These calculated values have been blurred a little, so none is exact

θ-Al2O3 in C2/m, F in place of one O atom next to a vacancy on the O site / approximate HSE06 / binding energy (positive if they attract) (Fermi level at the conduction band's bottom): 0.68 eV
4H-SiC, complex of Al on the Si sublattice and O substituting for C at nearest-neighbour separation / approximate HSE06 / equilibrium binding energy at mid-gap: 2.02 eV
zinc-blende InP, Cd at an In site next to substitutional Cd on the In sublattice / approximate HSE06 (remark: the host may rearrange around Cd_In–Cd_In(+1)) / fixed-charge binding energy for Cd_In(-1) + Cd_In(-1) + 3 h⁺ → Cd_In–Cd_In(+1): -0.16 eV
HfZrO4 in Pc, complex of an Al atom occupying a Zr site and C in place of one O atom, an ordered alloy / approximate HSE06 / binding energy (positive if they attract) (Fermi level at the conduction band's bottom): -0.66 eV
cassiterite (SnO2), nearest-neighbor pair of a H atom at an interstitial site and a vacant O site / approximate HSE06 / binding energy evaluated at mid-gap: -0.26 eV
monoclinic ZrO2, Mg_Zr substitutional defect in the first coordination shell of Al substituting for Zr / approximate HSE06 (remark: the host may rearrange around Al_Zr–Mg_Zr(0)) / E_B (neutral): 1.09 eV
bixbyite In2O3, C on O's site next to Si on In's site / approximate HSE06 (remark: the host may rearrange around C_O–Si_In(+7); C_O–Si_In(+7) may not be converged; C_O(+6) may not be converged) / binding energy (positive if they attract) (C_O(+6) + Si_In(+1) → C_O–Si_In(+7)): -0.01 eV
α-quartz GeO2 in P3121, single F atom replacing O and one Y atom in place of a host Ge atom side by side / approximate HSE06 (remark: Y_Ge can rearrange into a lower defect) / binding energy for all-neutral constituents: 5.26 eV
wurtzite ZnO in P63mc, Li on the Zn site paired with Mg on the Zn site / approximate HSE06 (remark: Li_Zn probably holds its hole too weakly here) / pair binding energy (Li_Zn(-1) + Mg_Zn(0) → Li_Zn–Mg_Zn(-1)): 0.21 eV
wurtzite GaN in P63mc, single Li interstitial adjacent to substitutional Fe on the Ga site / approximate HSE06 / binding energy with the Fermi level at the valence band's top: 0.09 eV
diamond cubic Si in Fd-3m, Al-on-Si substitution adjacent to substitutional Ge on the Si site / approximate HSE06 / binding energy for all-neutral constituents: 0.02 eV
2H-MoS2, empty Mo lattice site with a single Se atom replacing S as its nearest neighbour / approximate HSE06 / binding energy for E_F pinned at the valence band's top: 0.19 eV
rhombohedral LaAlO3 in R-3c, Sr replacing a La atom beside Sr replacing a La atom / approximate HSE06 / binding energy, neutral complex from neutral partners: 0.01 eV
rutile TiO2, Nb atom occupying a Ti site beside Al replacing a Ti atom / approximate HSE06 (remark: sensitive to the host's soft mode) / binding energy of the pair in charge state +2: -0.09 eV
hexagonal La2O3, Hf on La's site next to Y on La's site / approximate HSE06 / binding energy (Fermi level at the host's own trapped hole's level): 0.04 eV
MgO in Fm-3m, F on the O sublattice directly beside a single O vacancy / approximate HSE06 / binding energy with the Fermi level at the valence band's top: -0.65 eV
InGaZnO4 in P2/m, Al_Ga-V_Ga complex, an ordered alloy / approximate HSE06 (remark: the host may rearrange around Al_Ga–v_Ga(0); Al_Ga–v_Ga can rearrange into a lower defect; the host may rearrange around v_Ga(0); v_Ga can rearrange into a lower defect) / binding energy in the neutral charge state: 0.02 eV
bixbyite Y2O3, Ge on Y's site next to Hf on Y's site / approximate HSE06 / binding energy at E_F = mid-gap: 0.12 eV
β-Si3N4 in P63/m, extra, interstitial O atom next to an O atom at an interstitial site / approximate HSE06 (remark: O_i–O_i can rearrange into a lower defect) / charge-neutral pair binding energy: 1.08 eV
wurtzite AlN in P63mc, Ti occupying one Al site with one H atom in an interstitial position as its nearest neighbour / approximate HSE06 / energy lowering upon pairing, Ti_Al(0) + H_i(-1) → Ti_Al–H_i(-1): 0.79 eV
diamond, V_C vacancy beside a Mg_C substitution / approximate HSE06 (remark: Mg_C–v_C(-4) may not be converged) / binding energy evaluated at the conduction band's bottom: 6.3 eV
monoclinic HfO2, C on O's site next to Lu on Hf's site / approximate HSE06 / energy released by the reaction C_O(+3) + Lu_Hf(-1) → C_O–Lu_Hf(+2): 1.2 eV
bixbyite Sc2O3, complex of Mg on the Sc site and a missing Sc atom / approximate HSE06 (remark: Mg_Sc–v_Sc(-4) may not be converged) / defect-pair binding energy for Mg_Sc(-1) + v_Sc(-3) → Mg_Sc–v_Sc(-4): -0.9 eV
SiGe, ordered as zinc blende (the real alloy is random), single P atom replacing Ge as a nearest neighbour of O at an interstitial site / approximate HSE06 / reaction energy gain for P_Ge(+1) + O_i(0) + 2 e⁻ → P_Ge–O_i(-1): 0.8 eV